Estimates, from a fitted model

Columns: ML-estimated thermal conductivity [W/(m K)]; ML-estimated bulk modulus B [GPa]
NaC$_2$O$_2$F$_3$: 1.92 17.0
Zr3.19Sn0.81 (Pm-3n): 10.5 101
Cs9Te6Bi: 0.427 12.8
SrSbSe$_2$O: 0.91 42.2
Cs$_3$AsW$_3$O$_{13}$: 1.11 51
CeDySe3: 0.94 73
Tb$_{0.15}$La$_{0.85}$Ge (terbium lanthanum germanide): 3.69 70
Ta$_{0.67}$Si$_{0.4}$S$_2$: 4.41 47.2